Surrogate-model predictions

Zn migration by the interstitial mechanism in ZrO2 [P21/c] (monoclinic, charge 0) was studied in surrogate HSE06, where its migration barrier equals 2.14 eV. Magnesium diffusing interstitially in 4H-carborundum (net charge 0) was studied in estimated HSE06, where its migration barrier equals 2.21 eV. Within ML-predicted HSE06, carbon diffusing interstitially in α-quartz germanium(IV) oxide (net charge 0) is found to have a migration barrier of 2.13 eV. Within ML-estimated r2SCAN, vanadium diffusing interstitially in zinc-blende ZnS (singly positive) is found to have a migration barrier of 1.05 eV. Within surrogate r2SCAN, arsenic diffusing interstitially in polar orthorhombic hafnium(IV) oxide (triply positive) is found to have a migration barrier of 2.16 eV. Zn migration by the interstitial mechanism in SiO2 [P3221] (α-quartz, charge +1) was studied in surrogate HSE06, where its migration barrier equals 0.11 eV. Phosphorus diffusing interstitially in wurtzite beryllium monoxide (singly positive) was studied in ML-predicted r2SCAN, where its migration barrier equals 1.61 eV. Antimony diffusing interstitially in tetragonal tin(II) oxide (singly positive) was studied in surrogate r2SCAN, where its migration barrier equals 0.76 eV.